{"compound": "ZnCu₂P₈", "space_group": "P2₁/c", "method": "ML-r2SCAN", "electronic permittivity": 13.4}
{"compound": "CoNb₃P₆O₂₄", "space_group": "P1", "method": "ML-HSE06", "electronic permittivity": 3.26}
{"compound": "MgB₃GeN₅", "space_group": "C2/c", "method": "ML-r2SCAN", "electronic permittivity by r2SCAN": 4.19}
{"compound": "NiLi₆Rb₃O₆", "space_group": "P3m1", "method": "ML-r2SCAN", "electronic permittivity": 3.45}
{"compound": "InBrF₆", "space_group": "P1̄", "method": "ML-r2SCAN+U and HSE06", "electronic permittivity": 2.36}
{"compound": "Y2Mg2O5", "space_group": "C2", "method": "ML-r2SCAN", "electronic permittivity": 3.58}
{"compound": "Be₄CaBaN₄", "space_group": "P4/nbm", "method": "ML-r2SCAN", "electronic permittivity by r2SCAN": 4.98}
{"compound": "CsP₄N₇", "space_group": "R3m", "method": "ML-r2SCAN", "electronic permittivity": 4.06}